Estimates for ideal, clean interfaces

1. PdTe(101̄0) (P6₃/mmc)/Rh(111) (Fm3̄m): ML-estimated r2SCAN+rVV10 work of separation 2.34 J/m²
2. MgV₂O₆(001) (C2/m)/ZnSiN₂(100) (Pna2₁): ML-estimated r2SCAN+rVV10 work of separation 1.33 J/m²
3. Al₃Sc(111) bonded to Fe2P-structured Pd₂Si(112̄1): ML-estimated r2SCAN+rVV10 (remark: this method has passed no lab check, and failed one on pairs that react) work of separation 2.85 J/m²
4. Pm-3m ThRh3(110) on P-4m2 AlInAs2(001) [zincblende (100)]: ML-estimated r2SCAN+rVV10 (remark: this method failed a lab check: work of separation) work of separation 2.74 J/m²
5. CaMg₂As₂(0001) (P3̄m1)/GdAlO₃(100) (Pnma): ML-estimated r2SCAN+rVV10 work of separation 1.06 J/m²
6. KLaS₂(101̄1) (R3̄m)/RbLuO₂(101̄4) (R3̄m): ML-estimated r2SCAN+rVV10 work of separation 0.43 J/m²
7. MoTe₂(0001) (P6₃/mmc)/CsH(100) (Fm3̄m): ML-estimated r2SCAN+rVV10 work of separation 0.3 J/m²
8. Ni₂Si(001) (Pnma)/HfC(100) (Fm3̄m): ML-estimated r2SCAN+rVV10 work of separation 2.75 J/m²
9. Cu₃Au(100) (Pm3̄m)/Ti₈C₅(011̄2) (R3̄m): ML-estimated r2SCAN+rVV10 work of separation 3.01 J/m²
10. Pm-3m MgAu(110) on I-42d CuBSe2(101): ML-estimated r2SCAN+rVV10 (remark: this method failed a lab check: work of separation) work of separation 1.14 J/m²
11. LaSe(100) (Fm3̄m)/PdGa(100) (P2₁3): ML-estimated r2SCAN+rVV10 work of separation 1.6 J/m²
12. Nb₂Se(100) (C2/m)/K₂Te(110) (Fm3̄m): ML-estimated r2SCAN+rVV10 (remark: this method failed a lab check: work of separation) work of separation 0.6 J/m²
13. YH₂(111) (Fm3̄m)/Ba₅Nb₄O₁₅(0001) (P3̄m1): ML-estimated r2SCAN+rVV10 (remark: this method failed a lab check: work of separation) work of separation 0.73 J/m²
14. Ba(110) on SiO2(110) (rutile structure): ML-estimated r2SCAN+rVV10 (remark: this method failed a lab check: a work of adhesion's change between two substrates) work of separation 1.19 J/m²
15. Fm-3m Cs2SnCl6(111) on F-43m ZnS(111)B: ML-estimated r2SCAN+rVV10 work of separation 0.45 J/m²
16. Pa-3 PdAs2(100) on Pm-3m TbHg(100): ML-estimated r2SCAN+rVV10 work of separation 3.05 J/m²
17. Cmmm BiTi8O7(010) on R-3m Sb(0001): ML-estimated r2SCAN+rVV10 work of separation 0.65 J/m²
18. YIr₂(100) (Fd3̄m)/LiRhO₂(0001) (R3̄m): ML-estimated r2SCAN+rVV10 (remark: this method failed a lab check: work of separation) work of separation 2.11 J/m²
19. Mg(101̄0) (P6₃/mmc)/ZnCl₂(010) (Pna2₁): ML-estimated r2SCAN+rVV10 (remark: this method failed a lab check: work of separation) work of separation 0.8 J/m²
20. Mo₃Si(100) (Pm3̄n)/LaZn₅(112̄1) (P6/mmm): ML-estimated r2SCAN+rVV10 work of separation 3.81 J/m²
21. Hf₅Te₄(110) (I4/m)/AgGaTe₂(110) (I4̄2d): ML-estimated r2SCAN+rVV10 (remark: this method failed a lab check: work of separation) work of separation 0.7 J/m²
22. P4/mmm MnPt(101) on C2/m TaTe2(20-1): ML-estimated r2SCAN+rVV10 work of separation 1.2 J/m²
23. SrSn(001) (Cmcm)/BiTi₈O₇(010) (Cmmm): ML-estimated r2SCAN+rVV10 work of separation 0.93 J/m²
24. BaNbO₃(100) (Pm3̄m)/MoO₂(010) (P2₁/c): ML-estimated r2SCAN+rVV10 work of separation 2.02 J/m²